Q: What does ML-r²SCAN give for amorphous Hf23.1Li20.5O56.4 (remark: a learned potential made the glass)?
A: The static dielectric constant is 15.5.

Task: estimate the ML-r²SCAN result for BaSrTeO5 in Pnma.
Answer: shear modulus 49 GPa

Q: What does ML-r²SCAN give for CdSe(0001) contacted by SrSi?
A: The interface energy is -1.84 J/m².

Q: What does ML-r²SCAN give for P6ReIn5 in Cmmm?
A: The energy of formation is -0.07 eV/atom.